InAs0.75P0.25/In0.25Al0.75P0.625Sb0.375 on Al0.9375Ga0.0625Sb(001); ML-HSE06+SOC (remark: this method failed a lab check); valence-band edge of InAs₀.₇₅P₀.₂₅ above that of In₀.₂₅Al₀.₇₅P₀.₆₂₅Sb₀.₃₇₅ -0.13 eV
Ga₀.₆₂₅Al₀.₃₇₅As/AlP₀.₈₁₂₅As₀.₁₈₇₅ interface (substrate: GaAs(001)); ML-HSE06+SOC (remark: this method failed a lab check); valence-band edge of Al₀.₃₇₅Ga₀.₆₂₅As above that of AlAs₀.₁₈₇₅P₀.₈₁₂₅ 0.63 eV